To the reader: each result here is what a machine-learned model estimates the named functional would give, not a calculation or measurement. Some random noise has been added.

This section concerns a defect pair of interstitial C and interstitial Mn in C-type Sc$_{2}$O$_{3}$, whose association energy (positive = bound) for neutral defects in ML-estimated hybrid DFT (HSE06) is 4.2 eV.
Note on the complex formed by interstitial niobium and a lanthanum-site vacancy in hexagonal lanthanum sesquioxide (P-3m1, no. 164): binding energy E_b for neutral pair from neutral constituents (isolated defects minus complex) with ML-estimated hybrid DFT (HSE06) is about 8.5 eV.
Modelling the complex formed by sodium at an interstitial site and a nickel-on-aluminum substitution (Na_i–Ni_Al) in B3 AlAs with ML-estimated hybrid DFT (HSE06), one finds that the Eb for neutral defects (> 0 is attractive) is about 0.9 eV.
Based on ML-estimated hybrid DFT (HSE06), the E_b (neutral defects, positive = bound) for an interstitial chlorine atom neighboring zinc incorporated on the titanium sublattice in tetragonal strontium titanium trioxide is estimated at about 1.3 eV.
Density functional theory with ML-estimated hybrid DFT (HSE06) puts the association energy (neutral defects, positive if bound) for Ni on In's site next to interstitial Zr in bixbyite In2O3 (Ia-3) at 3.7 eV.
The ML-estimated hybrid DFT (HSE06) functional places the association energy (neutral defects, positive = bound) for substitutional vanadium on the Al site complexed with a vacant O site in rhombohedral perovskite LAO at 0.3 eV.
Applied to Sc on Hf's site next to interstitial Co in monoclinic HfO2 (P21/c), ML-estimated hybrid DFT (HSE06) gives the Eb (energy cost of separating the pair) for neutral pair from neutral constituents as 5.06 eV.
Q: What is the ML-estimated hybrid DFT (HSE06) pair binding energy (energy cost of separating the pair) for neutral pair from neutral constituents for the complex formed by an O vacancy and an interstitial Zr atom in indium gallium zinc oxide (InGaZnO$_{4}$) (P2/m, atomically ordered alloy)? A: 0.5 eV.
System: a pair made of a vanadium atom occupying a Si lattice site and a Fe interstitial defect in hafnium(IV) silicate (HfSiO4) (I41/amd, no. 141); functional: ML-estimated hybrid DFT (HSE06); complex binding energy (neutral pair from neutral constituents, positive if bound): about 1.18 eV.
In the case of Ga-site Ge neighboring Ga-site P in beta-Ga₂O₃, the Eb (neutral pair from neutral constituents, positive if bound) from ML-estimated hybrid DFT (HSE06) is about -0.28 eV.
Applied to Ba on Ge's site next to Sb on O's site in rutile GeO2 (P42/mnm), ML-estimated hybrid DFT (HSE06) gives the binding energy of the complex for neutral pair from neutral constituents (positive = bound) as about 4.26 eV.
